Estimated by a model fitted to DFT

We ran ML-HSE06 on a Sc–Ta defect pair (Sc_Hf–Ta_Hf) in o-HfO2 (Pca2_1) and found that its pairing energy (energy released on pairing) for Fermi level at the host's own trapped hole's level is -0.11 eV.

We ran ML-HSE06 on a vacancy of Si next to interstitial Cr in Si2N2O (Cmc21) and found that its pairing energy (energy released on pairing) for (v_Si-Cr_i)′′′′ from v_Si′′′′ + Cr_i× is 2.13 eV.